Machine-learning estimates, not calculations

ML-HSE06 hybrid DFT run on HfZrO4 [Pc], In on Hf's site next to Lu on Zr's site, an ordered alloy finished: binding energy (energy released on pairing) for Fermi level at the host's own trapped hole's level = 0.72 eV
ML-predicted HSE06 hybrid DFT run on 2H-WS2 [P63/mmc], Sc on W's site next to a vacancy of S finished: binding energy (energy released on pairing) for Fermi level at the valence band maximum = 0.4 eV
estimated HSE06 hybrid DFT run on α-quartz silicon(IV) oxide [P3_221], interstitial N paired with N incorporated on the O sublattice finished: binding energy (energy released on pairing) for (N(O)-N(i))^2- from N(O)^- + N(i)^- = -0.83 eV
surrogate HSE06 hybrid DFT run on SiC [P63mc], Cr migration by the interstitial mechanism, 4H, charge +3 finished: migration barrier = 3.05 eV
surrogate HSE06 hybrid DFT run on wurtzite beryllium monoxide, Nb incorporated on the Be sublattice paired with F incorporated on the O sublattice finished: binding energy (energy released on pairing) for (F(O)-Nb(Be))^- from F(O)^- + Nb(Be)^0 = 3.18 eV
ML-estimated r2SCAN meta-GGA run on bixbyite scandium sesquioxide, C–vacancy pair moving on the O sublattice, net charge 0 finished: migration barrier = 2.34 eV
estimated HSE06 hybrid DFT run on monoclinic hafnium(IV) oxide, native O interstitial paired with Y incorporated on the Hf sublattice finished: binding energy (energy released on pairing) for neutral pair from neutral constituents = 1.08 eV
surrogate HSE06 hybrid DFT run on alpha-aluminum(III) oxide, Se incorporated on the O sublattice paired with P incorporated on the Al sublattice finished: binding energy (energy released on pairing) for (P(Al)-Se(O))^4+ from P(Al)^2+ + Se(O)^2+ = -0.91 eV
ML-estimated HSE06 hybrid DFT run on MgO [Fm-3m], F on O's site next to Se on O's site (remark: shallow levels aren't counted) finished: (3+/2+) thermodynamic transition level above the valence band edge = 0.42 eV
surrogate r2SCAN meta-GGA run on zinc-blende ZnSe, I–vacancy pair moving on the Se sublattice, singly positive finished: migration barrier = 2.32 eV
estimated HSE06 hybrid DFT run on wurtzite gallium mononitride [P6_3mc], native N interstitial paired with Te incorporated on the N sublattice (remark: shallow levels aren't counted) finished: (+/0) thermodynamic transition level above the valence band edge = 1.7 eV
ML-r2SCAN meta-GGA run on hexagonal boron nitride, Co hopping between interstitial positions, singly positive finished: migration barrier = 0.2 eV